These calculated values have been blurred a little, so none is exact.

With the approximate HSE06+SOC functional, the conduction band offset E$_c$(In$_{0.1875}$Ga$_{0.8125}$As$_{0.75}$P$_{0.25}$) − E$_c$(Al$_{0.0625}$Ga$_{0.9375}$As) for the junction between AlGaAs (Al fraction 0.0625) and In$_{0.1875}$Ga$_{0.8125}$As$_{0.75}$P$_{0.25}$ grown on GaAs(110) works out to about -0.36 eV.
Approximate r2SCAN+rVV10 work of separation per unit area for orthorhombic KNbO$_3$(100) on a tetragonal Cu$_2$ZnSnSe$_4$(100) substrate: about 0.39 J/m^2.
For the valence band offset E$_v$(TiP$_2$S$_6$) − E$_v$(Si) for Fdd2 TiP2S6(100) on Fd-3m Si(100), the approximate r2SCAN+rVV10 with HSE06 band edges value is -1.35 eV.
Applied to O on N's site next to Si on B's site in h-BN (P63/mmc), approximate HSE06 gives the binding energy of the complex for neutral pair from neutral constituents (energy released on pairing) as about 2.55 eV.
The approximate HSE06 energy with respect to the main interfacial site when replacing Si in the silicon interior for an interfacial Zn_Ge or Zn_Si defect in the Si$_{0.5}$Ge$_{0.5}$/Si(001) heterostructure (1.69×10¹⁴ cm⁻²) (remark: the alloy is an ordered stand-in) is 0.5 eV.
The approximate HSE06+SOC number for the valence band offset E$_v$(GaP) − E$_v$(In$_{0.125}$Al$_{0.875}$P) of the junction between GaP and InAlP (In fraction 0.125) grown on GaP(001) is about 0.6 eV.
Modelling the ($\mathrm{Ca_{Zr}}$ + $\mathrm{F_{i}}$) complex in monoclinic ZrO$_2$ (P2$_1$/c, No. 14) (remark: Ca_Zr–F_i can rearrange into a lower defect) with approximate HSE06, one finds that the metastable (2-/3-) level relative to the valence band maximum is 1.5 eV.
What does approximate HSE06 give for the segregation energy relative to bulk silicon of the Ge/Si(001) heterojunction with Sb on an interfacial Ge or Si site (1.69×10¹⁴ cm⁻²)? about -0.01 eV.
The entry for cubic LaCd(100)/tetragonal K2PtCl4(111) (remark: this method failed a lab check: a barrier's change between two metals on one substrate) records the approximate r2SCAN+rVV10 with HSE06 band edges Schottky barrier height for electrons as about 0.86 eV.
Estimated unrelaxed work of separation for the interface between crystalline MoVN$_2$ and ZrO$_2$, with 2 O/nm² at the interface (remark: a learned potential made the glass) (approximate r²SCAN): 2.95 J/m^2.
Result for AlN on (0001) GaN with Bi substitution for N at the interface (2.85×10¹⁴ cm⁻²), approximate HSE06 level, interfacial segregation energy relative to bulk AlN: about -1.86 eV.
The approximate HSE06 functional places the binding energy of the complex for neutral pair from neutral constituents (energy released on pairing) for the ($\mathrm{Ga_{Hf}}$ + $\mathrm{Mg_{Hf}}$) complex in monoclinic ordered Hf$_{0.5}$Zr$_{0.5}$O$_2$ (Pc, No. 7, long-range-ordered alloy) (remark: the host may rearrange around Ga_Hf–Mg_Hf(0); the host may rearrange around Mg_Hf(0)) at 1.08 eV.
The approximate HSE06 result for the binding energy of the complex for neutral pair from neutral constituents (energy released on pairing) of the ($\mathrm{Ti_{Ga}}$ + $\mathrm{Zn_{Ga}}$) complex in beta-Ga$_2$O$_3$ (C2/m, No. 12) is about 2.58 eV.
The approximate r²SCAN result for the interfacial segregation energy relative to bulk Si$_{0.75}$Ge$_{0.25}$ of an interfacial Te_Ge or Te_Si defect in the Si$_{0.75}$Ge$_{0.25}$/Si(001) heterostructure (0.84×10¹⁴ cm⁻²) (remark: the alloy is an ordered stand-in) is 0.1 eV.
